Estimates from a network trained on simulations (not simulated directly).

[ML-DFT (r2SCAN)] barium iridium oxide (Ba2IrO4) [P4/mmm]: effective mass of holes = 7 m_e
[ML-DFT (r2SCAN)] ordered AlSb0.5P0.5 [P-4m2]: effective mass of holes = 0.4 m_e